Values estimated by a neural network for known or invented materials (not calculations)

Within ML-r²SCAN, Hf2Fe2AlBi [R3] is found to have a m$_h$ of 2.23 mₑ.

A dilute Cu solute in Al [Im-3m] was studied in ML-r²SCAN, where its E$_{sol}$ relative to the pure solute element equals -0.09 eV.

Within ML-r²SCAN, BaAg$_2$SnS$_4$ (barium silver tin sulfide) [P3$_1$21] is found to have an electron effective mass of 0.263 mₑ.

Na(110) on HfSiO4(100) (zircon structure) was studied in ML-r2SCAN+rVV10 with HSE06 band edges, where its n-type SBH equals 1.62 eV.

the (112) Na$_2$SeGeO$_6$ surface [P4$_2$/m] was studied in an ML model of the study of adsorption in HSE06+D4 (starting from r2SCAN's structures), where its CO adsorption energy (HSE06+D4) equals -0.82 eV.

the (101) LiIn$_2$SbSe$_2$ surface [I-4m2] was studied in ML-r2SCAN+rVV10, where its E$_{vac}$ − E$_{VBM}$ equals 5.14 eV.

The (102) facet of AgCd$_2$InS$_4$ (silver cadmium indium sulfide) [I-42m] was studied in ML-r²SCAN, where its surface energy per unit area equals 0.47 J/m^2.

a MgPd(100) contact to AlP(110) was studied in ML-r2SCAN+rVV10 with HSE06 band edges (remark: this method failed a lab check), where its n-type SBH equals 0.82 eV.

Within ML-r2SCAN+rVV10 with HSE06 band edges, the Pt(100)/1L HfSe$_2$ contact (remark: this method failed a lab check) is found to have an n-type SBH of 0.49 eV.

Within ML-r2SCAN+rVV10, glassy Hf–Sr–O (21.9 at.% Hf, 17.2 at.% Sr and 60.9 at.% O) (remark: a learned potential made the glass) is found to have a ρ of 7.06 g/cm3.

Paired Ra-on-Sr and Sr-on-Ra antisites in Ra$_3$Sr$_{10}$Sn$_4$S$_4$O$_{17}$ [P1] (charge: 0) was studied in ML-r²SCAN, where its antisite pair formation energy (nearby sites) equals 0.03 eV.

The (110) facet of Ba$_3$AlN (barium aluminum nitride) [Pm-3m] was studied in ML-r2SCAN+rVV10, where its work function equals 2.18 eV.